Estimated by a model fitted to DFT

Calculations on the S_O substitutional defect directly beside one W atom in place of a host In atom in bixbyite In2O3 [Ia-3] with ML-estimated HSE06 yield an energy released by the reaction S_O(+2) + W_In(+3) → S_O–W_In(+5) of -1.6 eV.
With ML-predicted HSE06, we obtain for one Mn atom in an interstitial position as a nearest neighbour of Y substituting for Al in α-Al2O3 [R-3c] a pair binding energy at total charge -1 of 0.59 eV.
Calculations on the nearest-neighbour configuration of the K_i defect and Sb substituting for Si in 4H-SiC with ML-estimated HSE06 yield a stabilization energy of the pair in Sb_Si(+1) + K_i(+1) + 2 e⁻ → Sb_Si–K_i(0) of 0.09 eV.
With surrogate HSE06, we obtain for the nearest-neighbour configuration of the La_Zr substitutional defect and the V_Zr defect in HfZrO4 [Pc] (an ordered alloy) a binding energy of the complex formed via La_Zr(-1) + v_Zr(-1) → La_Zr–v_Zr(-2) of 0.56 eV.
With estimated HSE06, we obtain for the Ag_Cd-Br_Te pair in zinc-blende CdTe a binding energy (positive if they attract) (Fermi level at mid-gap) of 0.55 eV.
Calculations on the 1NN complex of Na occupying one Ca site with substitutional Ge on the Ca site in fluorite CaF2 with ML-HSE06 yield a fixed-charge binding energy for Ge_Ca(+2) + Na_Ca(0) → Ge_Ca–Na_Ca(+2) of 0.48 eV.
Calculations on one Sc atom in place of a host Si atom in the first coordination shell of an extra C atom between lattice sites in silicon with surrogate HSE06 yield a pair binding energy (Sc_Si(-1) + C_i(0) → Sc_Si–C_i(-1)) of 0.96 eV.
With ML-estimated HSE06, we obtain for a nearest-neighbor pair of a beryllium interstitial and a V_O vacancy in rhombohedral LaAlO3 a fixed-charge binding energy for v_O(0) + Be_i(+2) → v_O–Be_i(+2) of 1.76 eV.